crystal  symmetry  system  functional  remark  result
intermetallic La4Ga8Pd15  Pmmm, No. 47  -  ML-r²SCAN  -  lowest plasmon excitation energy 12.0 eV
MnPd3Zn2  P4/mmm  -  ML-r²SCAN  -  E_coh with spin-orbit coupling 3.68 eV/atom
Al (111) on top of Ti2N (111) (anti-rutile type)  -  -  ML-r2SCAN+rVV10  -  interfacial distance 2.11 Å
Li6BaBr8  Fm-3m  -  ML-r2SCAN with spin–orbit coupling  -  k-linear conduction-band spin-splitting coefficient 0.0000 eV Å
Ca2MgCd4Sb10  P-1  -  ML-r2SCAN+rVV10 shifted to the HSE06 gap  -  static index of refraction (electronic only) 4.11
TiNi2ZnLi2O6  C2/m, No. 12  -  ML-r²SCAN  -  pressure coefficient of the band gap dE_g/dP -9 meV/GPa
RuNiBa2SiO3  P4/nmm, No. 129  -  ML-r²SCAN  -  theoretical density 6.56 g cm⁻³
potassium scandium indium sulfide KScIn4S8  R3m, No. 160  -  ML-r2SCAN shifted to the HSE06 gap  -  absorption threshold for vertical transitions at α = 10 μm⁻¹ 3.24 eV
KSi5Ge2  P4/mmm, No. 123  -  ML-r²SCAN  -  density of states at the Fermi energy 0.233 per eV per atom
lanthanum zinc manganese oxide La2ZnMnO6  R-3, No. 148  -  ML-r²SCAN  -  single-crystal elastic constant C11 279 GPa
strontium orthogermanate (Sr2GeO4)  P2_1/c, No. 14  fluorine incorporated on the oxygen sublattice (F_O), at the chemical potential limit most favorable to the defect  ML-r2SCAN with HSE06 band edges  further charges may be stable  charge-state 0 formation energy (EF at the VB maximum) 2.19 eV
calcium gallium germanide Ca5Ga2Ge5  C2/m, No. 12  -  ML-r²SCAN  -  imaginary part of the interband dielectric function at 0.75 eV 23.4